Learned estimates of DFT results for real and hypothetical materials (not first-principles results).

ML-HSE06 gives La6CoAs2 [Pmc21, orthorhombic] a predicted energy gap of 0.00 eV.

ML-HSE06 + SOC predicts that InP/AlAs0.8125Sb0.1875 on InP(110) (remark: this method failed a lab check) has a valence-band offset (InP minus AlAs0.8125Sb0.1875) of -0.27 eV.

ML-HSE06 + SOC gives a Ga0.75In0.25P/Al0.75In0.25As heterostructure, (001) orientation, at the in-plane lattice constant of InAs (remark: this method failed a lab check) a conduction-band offset (In0.25Al0.75As minus In0.25Ga0.75P) of 0.43 eV.

ML-r2SCAN gives the SrPt2(110) surface [Imma, orthorhombic] a work function φ of 3.26 eV.

ML-r2SCAN+rVV10 predicts that a film of cubic CdTe(110) on monoclinic ScAl3N4(010) [wurtzite (11-20)] (remark: this method failed a lab check) has a separation work of 0.59 J/m2.

ML-r2SCAN gives non-crystalline W–Zn (77 at.% W and 23 at.% Zn) (remark: a learned potential made the glass) a formation energy of 0.43 eV/atom.

ML-r2SCAN with HSE06's shift predicts that amorphous Nb44Bi36La20 oxide (remark: a learned potential made the glass; this method failed a lab check) has a predicted Tauc band gap of 3.85 eV.

ML-r2SCAN with HSE06 band edges predicts that NbRh on In2AsP(001) (remark: this method failed a lab check) has a ΦBn of -0.02 eV.

ML-r2SCAN+rVV10 predicts that monolayer ZrS2 on ZrSiTe has a work of adhesion W_adh for rigid separation of 0.26 J/m2.

ML-r2SCAN predicts that Ba8Ru5Au [I-4, tetragonal] has a shear modulus of elasticity of 10.7 GPa.

ML-r2SCAN predicts that MnPdCuO6 [P-31c, trigonal] has a formation energy of -0.84 eV/atom.

ML-HSE06 predicts that the point defect F_O in BaSnO3 [Pm-3m, cubic] (remark: further charges may be stable) has a (+1/0) CTL above the VBM of 2.52 eV.